Compound & Symmetry & System & Method & Remark & Result \\
\hline
Ta$_2$O$_5$(111) with a Sc(0001) overlayer & - & - & ML-r2SCAN+rVV10 with HSE06 band edges & - & Schottky barrier Φ$_n$ 0.52 eV \\
rhombohedral lithium niobite & R3m, #160 & Sr$_\text{O}$ center & ML-r2SCAN with HSE06 band edges & further charges may be stable & (+/0) donor level above the valence band 0.91 eV \\
NaTaO3/BiAl0.75Ga0.25O3 on KNbO3(001) & - & - & an ML model of a dielectric-dependent hybrid+SOC & this method failed a lab check & valence band offset (first layer relative to the second layer) -0.74 eV \\
SiGe (Ge fraction 0.65625)/SiGe (Ge fraction 0.71875), (001) orientation, at the in-plane lattice constant of Si$_{0.625}$Ge$_{0.375}$ & - & - & ML-HSE06+SOC & this method failed a lab check & conduction band offset (second layer relative to the first layer) 0.02 eV \\
hexagonal Rh$_2$Rb$_3$I$_9$ & P6$_3$/mmc, #194 & - & ML-r²SCAN & - & effective hole mass 2.14 mₑ \\
monoclinic NdKSiTe$_4$ & Pm, #6 & - & ML-HSE & - & electronic part of the relative permittivity (ε$_{el}$) 6.37 \\
β-AlIn$_{0.25}$Ga$_{0.75}$O$_3$/β-Al$_{1.25}$In$_{0.5}$Ga$_{0.25}$O$_3$, (001) orientation, at the in-plane lattice constant of β-AlGaO$_3$ & - & - & an ML model of a dielectric-dependent hybrid+SOC & this method failed a lab check & valence band offset (first layer relative to the second layer) -0.09 eV \\
orthorhombic Be$_2$LiBO$_4$ & Pnma, #62 & - & ML-r²SCAN & - & static ε$_r$ 6.8 \\
Cd2OF3 & Imma & - & ML-r2SCAN+U & - & effective hole mass 5.0 mₑ \\
BaO(110) with a CoAl(110) overlayer & - & - & ML-r2SCAN+rVV10 & this method failed a lab check & work of interfacial separation per unit area 1.30 J/m2 \\
monoclinic strontium copper tellurate & P2$_1$/c, #14 & migration of the strontium vacancy, ion charge: 2, path: the easiest & ML-r2SCAN on a learned potential's paths & - & migration energy barrier 2.26 eV \\
amorphous Ge18Te82 & - & - & an ML model of a learned potential & - & ρ 5.43 g cm⁻³ \\
amorphous (Hf$_{0.75}$Ti$_{0.25}$)O$_2$ & - & - & ML-r²SCAN & a learned potential made the glass & dielectric constant κ (static) 21.3 \\
trigonal Rh$_3$Ga$_4$Al$_2$Sc & P-3m1, #164 & - & ML-r2SCAN+rVV10 & - & estimated E$_g$ 0.00 eV \\
orthorhombic RhFe$_2$Nb$_4$YC$_4$ & Pmm2, #25 & - & ML-r²SCAN & - & formation energy per atom -0.44 eV atom⁻¹ \\
amorphous Si69Ta25Hf3P3 oxide & - & - & ML-r2SCAN+rVV10 & a learned potential made the glass & ρ 3.75 g cm⁻³ \\